Values estimated by a neural network for materials that may not exist

When La₉Y₆In₅Po₃₀ [No. 218] is calculated with ML-r2SCAN+rVV10 (remark: without LO-TO splitting), the highest-frequency Γ mode without LO–TO splitting is 168 1/cm.
We ran ML-r2SCAN with HSE06 band edges on a NiZn/diamond(100) Schottky junction (remark: this method failed a lab check) and found that its φBn is 4.52 eV.
When Ca₄Y₂Ag₃Au₉ [No. 166] is calculated with ML-r2SCAN, the plasma frequency ωp is 4.23 eV.
When BaAu₂SnSe₃S [No. 1] is calculated with ML-HSE06, the optical permittivity ε_opt is 6.61.
When the (331) surface plane of HfSn₂ [No. 227] is calculated with ML-r2SCAN, the E_vac − EF is 4.18 eV.
When Ge₂B₆Se₂S₉ [No. 10] (at 300 K) is calculated with ML-r2SCAN+rVV10, the lattice thermal conductivity without isotope scattering is 6.2 W m-1 K-1.
When N substituting for S (N(S)) in SiS₂ (silicon disulfide) [No. 122] is calculated with an ML model of the study of a defect (r2SCAN, against HSE06's band edges) (remark: further charges may be stable), the mid-gap defect formation energy in the most favourable chemical-potential limit is 1.60 eV.
We ran ML-r2SCAN on K₂RuO₄ (potassium ruthenate) [No. 14] and found that its enthalpy of formation is -1.45 eV atom⁻¹.
When the (101̄2) surface plane of Sn₂O [No. 149] is calculated with ML-PBEsol, the E_surf is 0.33 J/m^2.
When Ru2PbN [R3m] is calculated with ML-r2SCAN, the predicted band gap is 0.00 eV.
When Zn0.3125Cd0.6875S/Ge on InP(001) is calculated with ML-HSE06 + SOC (remark: this method failed a lab check), the valence band offset Ev(first layer) − Ev(second layer) is -1.88 eV.
When an interstitial H atom (Hᵢ) in NaSrBO₃ (sodium strontium orthoborate) [No. 14] is calculated with an ML model of the study of a defect (r2SCAN, against HSE06's band edges) (remark: further charges may be stable), the mid-gap defect formation energy in the most favourable chemical-potential limit is 1.57 eV.
We ran ML-HSE06 on Cs₄Ca₃F₁₀ [No. 139] and found that its predicted band gap is 8.46 eV.
When tetragonal AgInSe₂(101) on a cubic HoHg(110) substrate is calculated with ML-r2SCAN+rVV10 (remark: this method failed a lab check), the W_sep is 1.81 J/m^2.
When Ni₃RhIr₃ [No. 176] is calculated with ML-r2SCAN, the predicted band gap is 0.00 eV.
When ScAsO₄ (scandium arsenate) [No. 65] is calculated with ML-r2SCAN+U and HSE06, the optical permittivity ε_opt is 4.10.
When an OsB₂/diamond(100) Schottky junction is calculated with ML-r2SCAN, the interfacial energy σ is 4.24 J/m^2.
We ran ML-HSE06 on Ge on In's site in In7AlAs8 [F-43m] (remark: further charges may be stable) and found that its transition level ε(+/0) measured from the VBM is 0.68 eV.
We ran ML-r2SCAN on an amorphous SiO₂/HfO₂ stack with an oxide layer whose cations are 75% praseodymium and 25% tin (remark: a learned potential made the glass; this method failed a lab check; the HfO2 is largely crystalline) and found that its Vth change is -0.490 V.
When the (112) surface of FeCo2Pt [I-4m2] is calculated with ML-r2SCAN, the E_surf is 2.04 J/m^2.
We ran ML-r2SCAN+rVV10 on a neutral O-site vacancy (V(O)) in Na₁₆Li₈TaSb₇O₃₂ [No. 136] (O-rich) and found that its energy of formation is 3.45 eV.
We ran ML-r2SCAN on SrCdPdO6 [Cmcm] (remark: without LO-TO splitting) and found that its highest-frequency Γ mode without LO–TO splitting is 824 1/cm.
When a RuAl/Si(111) Schottky junction, with As segregated at the interface is calculated with ML-r2SCAN, the interfacial energy σ is 0.23 J/m^2.
We ran ML-r2SCAN on the (111) surface plane of NbCr [No. 65] and found that its E_vac − EF is 4.35 eV.